| Formula | Method | Result |
|---|---|---|
| GaPSb (Sb content 68.75%)/InAsSb (Sb content 12.5%) (substrate: GaSb(001)) | ML-HSE06 + SOC | predicted band gap of InAs0.875Sb0.125 0.126 eV |
| InAlP (In content 56.25%)/GaAsP (P content 68.75%) (substrate: Al0.9375Ga0.0625P(110)) | ML-HSE06 + SOC | predicted band gap of GaAs0.3125P0.6875 1.92 eV |